Surrogate-model predictions for known or invented materials (not first-principles results)

At the ML-r2SCAN, from the Fermi surface level, diiridium phosphide [P6₃/mmc, No. 194] shows a mean intraband plasma frequency of 6.67 eV.
According to ML-DFT-r2SCAN, HoCuTi3 [I4mm] has a plasma energy ħω_p of 2.69 eV.
At the ML-DFT-r2SCAN level, TiAlIn₆Os₃Rh₃ [Pnma, No. 62] shows a plasma energy ħω_p of 2.99 eV.
At the ML-DFT-r2SCAN level, Zr6PtSn [Pm-3] shows a plasma energy ħω_p of 3.08 eV.
At the ML-DFT-r2SCAN level, Nb₂Co₅AlB₂ [P4/mbm, No. 127] shows a plasma energy ħω_p of 2.84 eV.
According to ML-DFT-r2SCAN, Sr₅LaZn₆ [Cmmm, No. 65] has a plasma energy ħω_p of 3.68 eV.
At the ML-DFT-r2SCAN level, Sr6LaSc3Mn2Pd2 [P4/mmm] shows a plasma energy ħω_p of 1.92 eV.
At the ML-DFT-r2SCAN level, LaPdSn [C2/m, No. 12] shows a plasma energy ħω_p of 2.92 eV.
According to ML-r2SCAN+rVV10, ordered Sb₂Se₀.₈₇₅S₀.₁₂₅ [Cm, No. 8] has a plasma energy ħω_p of 1.00 eV.
According to ML-DFT-r2SCAN, Sr₃Pd₃Ga₈ [Immm, No. 71] has a plasma energy ħω_p of 3.49 eV.
At the ML-DFT-r2SCAN level, La₂Pt₄Sn₃Sb [P4̄m2, No. 115] shows a plasma energy ħω_p of 4.24 eV.
At the ML-DFT-r2SCAN level, Ba₈Pt₄Ag [Cm, No. 8] shows a plasma energy ħω_p of 1.71 eV.
At the ML-DFT-r2SCAN level, Mg₂Pt₃In₂ [R3̄m, No. 166] shows a plasma energy ħω_p of 5.41 eV.
According to ML-DFT-r2SCAN, Ca8Cu2Au [P21] has a plasma energy ħω_p of 2.37 eV.
According to ML-DFT-r2SCAN, La₂Mg₄NiIr [Amm2, No. 38] has a plasma energy ħω_p of 3.03 eV.
According to ML-DFT-r2SCAN, Y₅Ga₂Sn [I4/mcm, No. 140] has a plasma energy ħω_p of 1.78 eV.